| Compound | Symmetry | Case | Functional | Remark | Result |
|---|---|---|---|---|---|
| a-Al2O3–HfRu interface, interfacial oxygen 4.5 nm⁻² | - | - | ML-r2SCAN | a learned potential made the glass; this method failed a lab check | gate electrode EWF 4.12 eV |
| monolayer TiS3 on 1T-TaSe2 | - | - | ML-r2SCAN+rVV10 | - | work per unit area to rigidly separate the interface 0.30 J m-2 |
| B2O3 | P63, hexagonal | - | ML-r2SCAN | - | estimated band gap 7.61 eV |
| crystalline AgW on amorphous HfO2 | - | - | ML-r2SCAN | a learned potential made the glass; this method failed a lab check | gate electrode EWF 3.92 eV |
| AlH6Y | R-3m, rhombohedral | - | ML-r2SCAN | - | conduction-band effective mass 0.41 mₑ |
| GeIn3RhY | I4/mmm, tetragonal | (114)-oriented surface | ML-r2SCAN | - | vacuum work function 4.11 eV |
| a-HfO2–Ti3W interface | - | - | ML-r2SCAN | a learned potential made the glass; this method failed a lab check | gate electrode EWF 3.58 eV |
| BeMgSe2 | P3m1, trigonal | (01-13)-oriented surface | ML-r2SCAN | - | E_vac − E_VBM 6.09 eV |